Crystal, Theory, Remark, Estimated Tauc gap [eV]
"a-WO3–La2O3 (84.4 mol% WO3, 15.6 mol% La2O3)", ML-r2SCAN with HSE06's shift, a learned potential made the glass; this method failed a lab check, 4.33